Learned estimates of DFT results for possibly hypothetical materials (not calculations).

amorphous Lu50H50 at 2.042 g/cm³
functional: ML-r2SCAN
remark: a learned potential made the glass
static dielectric constant: 13.7

glassy Se-Mg-Ga (27 at.% Mg and 21 at.% Ga, balance Se)
functional: ML-r2SCAN
remark: a learned potential made the glass
static dielectric constant: 11.5

glassy Sc-Se-As (33 at.% Se and 19 at.% As, balance Sc)
functional: ML-r2SCAN
remark: a learned potential made the glass
static dielectric constant: 18.0

glassy Si-Ba (16 at.% Ba, balance Si)
functional: ML-r2SCAN
remark: a learned potential made the glass
static dielectric constant: 14.9